Properties predicted by machine learning for real and hypothetical materials (not simulated directly):

Q: What does ML-r2SCAN give for Ti2Hf3ScN6 in C2/m?
A: The visible light transmission (VLT) through a 10 nm film is 65 %.

Task: estimate the ML-r2SCAN result for Pt3RuCu2Ga3Sc3 in Pmmm.
Answer: visible light transmission (VLT) through a 10 nm film 23 %

Q: What does ML-r2SCAN give for Ca2Al2Ge3 in P1?
A: The visible light transmission (VLT) through a 10 nm film is 24 %.

Q: What does ML-r2SCAN give for NbAu in Pm-3m?
A: The visible light transmission (VLT) through a 10 nm film is 26 %.

Task: estimate the ML-r2SCAN result for CuCo3La3 in Cmcm.
Answer: visible light transmission (VLT) through a 10 nm film 19 %

Q: What does ML-r2SCAN give for Hf2ZrRhAg2Al3 in Amm2?
A: The visible light transmission (VLT) through a 10 nm film is 27 %.

Task: estimate the ML-r2SCAN result for AlPt6Mg in R-3m.
Answer: visible light transmission (VLT) through a 10 nm film 18 %

Q: What does ML-r2SCAN give for GaIn4Pd in I422?
A: The visible light transmission (VLT) through a 10 nm film is 14 %.

Q: What does ML-r2SCAN give for Nb2MgLa3 in P-3m1?
A: The visible light transmission (VLT) through a 10 nm film is 19 %.

Task: estimate the ML-r2SCAN result for In3Zn2La3 in Cmcm.
Answer: visible light transmission (VLT) through a 10 nm film 22 %

Task: estimate the ML-r2SCAN result for Ga5Co6Cu3Ge4Au2 in Fm-3m.
Answer: visible light transmission (VLT) through a 10 nm film 26 %

Task: estimate the ML-r2SCAN result for SnRhYCa in F-43m.
Answer: visible light transmission (VLT) through a 10 nm film 35 %

Q: What does ML-r2SCAN give for BaScAgIn in R3m?
A: The visible light transmission (VLT) through a 10 nm film is 38 %.

Q: What does ML-r2SCAN give for InCu2RuSc4 in R3?
A: The visible light transmission (VLT) through a 10 nm film is 30 %.

Task: estimate the ML-r2SCAN result for Pd4CuIn in P21/m.
Answer: visible light transmission (VLT) through a 10 nm film 27 %

Q: What does ML-r²SCAN+rVV10 give for Au2ReRa in Pnma?
A: The visible light transmission (VLT) through a 10 nm film is 31 %.